Please note that all values here are machine-learned estimates of the indicated method's results, not actual calculations or measurements. Some random noise has been added.

The entry for Pd2Si(11-21) coated with W(110), with F at an areal density of 12.2 nm^-2 at the boundary (remark: this method has passed no lab check, and failed one on pairs that react) records the ML-estimated r2SCAN+rVV10 relaxed adhesion energy (work per area to split the interface, minimized over which surface keeps the impurity) as 0.6 J m⁻².
The ML-estimated r2SCAN+rVV10 data give the relaxed separation energy per unit area for N-terminated Ta2N(-12-11) covered first with N at an areal density of 8.8 nm^-2 and then with NiAl(110) (remark: this method has passed no lab check, and failed one on pairs that react) as about 2.4 J m⁻².
Note that the ML-estimated r2SCAN+rVV10 relaxed separation work for the Ag(001)/SnO2(101) interface with Cl impurities at 4.3e14 cm⁻² (remark: this method failed a lab check: a work of adhesion's change between two substrates) is 0.9 J m⁻².
The short answer is that the ML-estimated r2SCAN+rVV10 work of separation for N-terminated Ta2N(11-21) covered first with H at a coverage of 2/3 ML and then with Ni(111) (remark: this method has passed no lab check, and failed one on pairs that react) is 1.8 J m⁻².
Applied to an overlayer of Ni(001) on corundum-structured Al2O3(11-20) with P at 7.0 atoms per nm² at the buried interface (remark: this method failed a lab check: a work of adhesion's change between two substrates), ML-estimated r2SCAN+rVV10 gives the relaxed separation energy per unit area as 1.1 J m⁻².
The ML-estimated r2SCAN+rVV10 data give the work of separation (relaxed, with the impurity staying on whichever surface gives the lower energy) for the W(110)/Si-terminated Ti3SiC2(0001) junction incorporating 4.9e14 atoms/cm² of C (remark: this method has passed no lab check, and failed one on pairs that react) as 4.2 J m⁻².
For reference, the ML-estimated r2SCAN relaxed work of separation (cost per unit area of detaching the film, with the impurity on the more favourable face) for an interface holding 8.9 B atoms per square nanometre between Mo(110) and Ta3N5(110) (remark: not checked against measurements) is 1.52 J m⁻².
The ML-estimated r2SCAN value of the relaxed work of separation for the TiN(001)-on-baddeleyite-structured ZrO2(-111) interface carrying C at 11.3 atoms per nm² (remark: not checked against measurements) is about 0.6 J m⁻².
When W(110) deposited over 9.7e14 F atoms per square centimetre on La2SiO5(-101) (remark: not checked against measurements) is treated with ML-estimated r2SCAN, the separation energy per unit area (after relaxation, impurity kept on the side that minimizes the energy) is 0.8 J m⁻².
For a system consisting of the Au(111)-on-Ta3N5(011) interface carrying Zr impurities at 4.5e14 cm⁻² (remark: not checked against measurements), the ML-estimated r2SCAN separation energy per unit area (after relaxation, impurity kept on the side that minimizes the energy) is 1.54 J m⁻².
In the ML-estimated r2SCAN+rVV10 description of In(101)/HfSi(111) with F at 5.2 atoms per nm² between film and substrate (remark: this method has passed no lab check, and failed one on pairs that react), the interfacial work of separation is about 0.9 J m⁻².
[ML-estimated r2SCAN+rVV10] The film-substrate work of separation (including relaxation, with the impurity remaining on the surface where it is more stable) for Os(0001) on C54-structured TiSi2(010) with Si at an areal density of 6.2 nm^-2 between them (remark: this method has passed no lab check, and failed one on pairs that react) is 3.8 J m⁻².
Note on an overlayer of TiN(001) on rock salt-structured TaN(001) with an amount of O equivalent to 0.56 ML at the buried interface (remark: not checked against measurements): impurity-modified work of separation with ML-estimated r2SCAN is about 1.3 J m⁻².
The ML-estimated r2SCAN+rVV10 number for the work of separation after relaxation of the Na(110)/OsB2(110) stack with Si at 1.33 monolayer coverage between the layers (remark: this method has passed no lab check, and failed one on pairs that react) is 1.69 J m⁻².
The entry for an interface holding C at 1.67 monolayer coverage between La(001) and GaN(11-20) (remark: not checked against measurements) records the ML-estimated r2SCAN work of separation (relaxed separated slabs minus the joined interface, per unit area, with the impurity on its preferred side) as 0.8 J m⁻².
Using ML-estimated r2SCAN+rVV10, we find that the work of separation after relaxation for Mo2N(101) covered first with 1.3e15 C atoms per square centimetre and then with Sn(100) (remark: this method has passed no lab check, and failed one on pairs that react) is 0.6 J m⁻².
